According to ML-r²SCAN, Ca3O9Sc4 (C2/m) (remark: without LO-TO splitting) has a highest-frequency Γ mode without LO–TO splitting of 681 cm-1.
At the ML-r²SCAN level, Hf4AuC2S (P-6m2) (remark: without LO-TO splitting) shows a highest-frequency Γ mode without LO–TO splitting of 562 cm-1.